Surrogate-model predictions

1. film of hexagonal WB$_2$(0001) on cubic VN(100): estimated r2SCAN+rVV10 W$_{sep}$ 3.36 J/m^2
2. film of tetragonal Nb$_5$Te$_4$(100) on orthorhombic Pd$_2$B(010): estimated r2SCAN+rVV10 W$_{sep}$ 0.9 J/m^2
3. film of rhombohedral LiPb(11-20) on hexagonal Re(10-11): estimated r2SCAN+rVV10 W$_{sep}$ 2.45 J/m^2
4. Pbcn MgNb2O6(010) on P2/c ZnWO4(010): estimated r2SCAN+rVV10 W$_{sep}$ 1.7 J/m^2
5. Sn(100)/GaN(11−20): estimated r2SCAN+rVV10 (remark: this method failed its lab check) W$_{sep}$ 1.08 J/m^2
6. film of cubic TbHg(100) on cubic ScS(100): estimated r2SCAN+rVV10 W$_{sep}$ 1.95 J/m^2
7. film of orthorhombic Ir$_2$Si(001) on cubic Cu$_3$NbS$_4$(110): estimated r2SCAN+rVV10 (remark: this method failed a lab check: work of separation) W$_{sep}$ 1.87 J/m^2
8. film of cubic YZn(100) on monoclinic TaAs$_2$(20-1): estimated r2SCAN+rVV10 W$_{sep}$ 3.35 J/m^2
9. Cmmm Nb5B6(010) on Fd-3m Si(111): estimated r2SCAN+rVV10 (remark: this method failed a lab check: work of separation) W$_{sep}$ 3.94 J/m^2
10. P21/c MoO2(100) on Cm ScAl3N4(010) [wurtzite (11-20)]: estimated r2SCAN+rVV10 (remark: this method failed a lab check: work of separation) W$_{sep}$ 2.91 J/m^2
11. Pm-3m TmAu(111) on P21/m TiS3(001): estimated r2SCAN+rVV10 (remark: this method failed a lab check: work of separation) W$_{sep}$ 2.62 J/m^2
12. film of MAX-phase V$_2$GaC(0001) on hexagonal MoTe$_2$(0001): estimated r2SCAN+rVV10 (remark: this method failed a lab check: work of separation) W$_{sep}$ 1.79 J/m^2
13. film of cubic YMg(100) on cubic TiW(110) [bcc (110)]: estimated r2SCAN+rVV10 W$_{sep}$ 2.7 J/m^2
14. film of tetragonal HfO$_2$(100) on cubic RbI(100): estimated r2SCAN+rVV10 W$_{sep}$ 0.67 J/m^2
15. film of D022 NbGa$_3$(112) on hexagonal ZnO(11-20): estimated r2SCAN+rVV10 (remark: this method failed a lab check: work of separation) W$_{sep}$ 1.94 J/m^2
16. film of orthorhombic YGe$_3$(010) on orthorhombic Sb$_2$S$_3$(100): estimated r2SCAN+rVV10 (remark: this method failed a lab check: work of separation) W$_{sep}$ 1.95 J/m^2
17. film of tetragonal ZnGeP$_2$(101) on orthorhombic RuAs$_2$(001): estimated r2SCAN+rVV10 W$_{sep}$ 1.58 J/m^2
18. film of cubic ZrRu(111) on pyrite-type PdSb$_2$(111): estimated r2SCAN+rVV10 W$_{sep}$ 3.82 J/m^2
19. film of hexagonal Ta$_3$AlC$_2$(0001) on cubic InP(111)A: estimated r2SCAN+rVV10 (remark: this method failed a lab check: work of separation) W$_{sep}$ 3.33 J/m^2
20. film of C15 MgCu$_2$(100) on cubic NbC(100): estimated r2SCAN+rVV10 W$_{sep}$ 2.26 J/m^2
21. film of WC-type ZrTe(11-20) on cubic HfRu(111): estimated r2SCAN+rVV10 W$_{sep}$ 3.09 J/m^2
22. film of cubic Sc$_3$InN(111) on rhombohedral YOF(0001): estimated r2SCAN+rVV10 (remark: this method failed a lab check: work of separation) W$_{sep}$ 1.4 J/m^2
23. film of tetragonal TiAl(001) on antiperovskite Ti$_3$InN(100): estimated r2SCAN+rVV10 W$_{sep}$ 3.82 J/m^2
24. film of rhombohedral Th$_3$N$_4$(0001) on triclinic CaGe$_2$O$_5$(100): estimated r2SCAN+rVV10 W$_{sep}$ 1.3 J/m^2